Estimated by a model fitted to DFT

According to ML-predicted r2SCAN+rVV10, Cmcm Sr2Ta2O7(010) on Fm-3m CeO2(110) has a work of separation of 1.93 J/m². According to ML-predicted r2SCAN+rVV10, the Tm(0001)/YNiSb(110) interface (remark: this method failed a lab check: work of separation) has a work of separation of 2.42 J/m².